crystal, method, remark, modulus of elasticity [GPa]
amorphous Hf64Al18Y9Sc9 oxynitride with 23% N, ML-r2SCAN+rVV10, a learned potential made the glass, 152
"amorphous Zr-Hf-O-N (cation ratio Zr:Hf = 75:25, N/(N+O) = 0.32)", ML-r2SCAN+rVV10, a learned potential made the glass, 152
amorphous La49Cu32Al19 oxide, ML-r2SCAN+rVV10, a learned potential made the glass, 83
"amorphous Ge–As–Te–Se (25 at.% Ge, 12 at.% As, 39 at.% Te and 24 at.% Se)", ML-r2SCAN+rVV10, a learned potential made the glass, 19
amorphous P0.41Ti0.38In0.21Ox, ML-r2SCAN+rVV10, a learned potential made the glass, 75
"amorphous Si-Al-O-N (cation ratio Si:Al = 59:41, N/(N+O) = 0.23)", ML-r2SCAN+rVV10, a learned potential made the glass, 131
"amorphous Sb–Te–Se (48 at.% Sb, 19 at.% Te and 33 at.% Se)", ML-r2SCAN+rVV10, a learned potential made the glass, 21
amorphous Ca0.61Nb0.26La0.13Ox, ML-r2SCAN+rVV10, a learned potential made the glass, 75
"amorphous Ta–Ni–Si–B (41 at.% Ta, 7 at.% Ni, 41 at.% Si and 11 at.% B)", ML-r2SCAN meta-GGA, a learned potential made the glass; the modulus is about 15% above a fully relaxed glass's, 194
"amorphous In–Zn–Sb (23 at.% In, 9 at.% Zn and 68 at.% Sb)", ML-r2SCAN+rVV10, a learned potential made the glass, 38
amorphous Y0.44Si0.32Al0.24Ox, ML-r2SCAN+rVV10, a learned potential made the glass, 104
"amorphous Si–N–O (7 at.% Si, 6 at.% N and 87 at.% O, 3.321 g/cc)", ML-r2SCAN+rVV10, a learned potential made the glass, 331